Estimates, from a fitted model

In the case of CuTaGa2Se4, the room-temperature ML-estimated band gap is 2.30 electron volts.
In the case of LiNb3P4O12, the room-temperature ML-estimated band gap is 2.96 electron volts.